Machine-learning estimates, not calculations

Compound, Functional, Remark, Work of separation [J/m²]
Be(0001)/CuAl2(101) interface, ML-estimated r2SCAN+rVV10, -, 2.49
ThNi2(10-11)/MgO2H2(0001) interface, ML-estimated r2SCAN+rVV10, this method failed a lab check: work of separation, 0.93
Fm-3m Co2FeGa(100) on I4/mmm NbPd3(001), ML-estimated r2SCAN+rVV10, -, 5.26
CaI2(0001)/ZrMo2O8(20-1) interface, ML-estimated r2SCAN+rVV10, -, 0.25
As2Se3(010)/CsH(110) interface, ML-estimated r2SCAN+rVV10, -, 0.44
TiIr3(100)/BaSnO3(100) interface, ML-estimated r2SCAN+rVV10, this method failed a lab check: work of separation, 2.74
RbN3(101)/InI(001) interface, ML-estimated r2SCAN+rVV10, -, 0.38
RuSb2(101)/BaCl2(100) interface, ML-estimated r2SCAN+rVV10, -, 0.5
BeF2(10-11)/Mg2Sn(110) interface, ML-estimated r2SCAN+rVV10, -, 0.82
Rh(001) on top of β-NaFeO2-structured LiGaO2(100), ML-estimated r2SCAN+rVV10, this method failed a lab check: a work of adhesion's change between two substrates, 2.36
LaMg3(100)/Ho2O2Se(01-11) interface, ML-estimated r2SCAN+rVV10, this method failed a lab check: work of separation, 1.48
δ-NbN(100)/PbS(100) interface, ML-estimated r2SCAN+rVV10, this method failed a lab check: work of separation, 1.2
V3S(110)/LaBr3(11-20) interface, ML-estimated r2SCAN+rVV10, this method failed a lab check: work of separation, 0.81
TmTl(100)/GeS(100) interface, ML-estimated r2SCAN+rVV10, this method failed a lab check: work of separation, 2.35
Pnnm Pd2B(101) on P42/mnm MoO2(100), ML-estimated r2SCAN+rVV10, -, 1.98
I4/mmm Ba2PbO4(001) on Fm-3m RbH(100), ML-estimated r2SCAN+rVV10, -, 0.74